Crystal & Space group & Functional & Plasma frequency ωp [eV] \\
\hline
Sr4RhCuZn2 & #187 & ML-r2SCAN+rVV10 & 3.30 \\
CaAl2Fe4Cu2 & #69 & ML-DFT-r2SCAN & 3.91 \\
Sc4Te5O & #189 & ML-r2SCAN+rVV10 & 1.32 \\
Hf2OsCd & #129 & ML-DFT-r2SCAN & 3.53 \\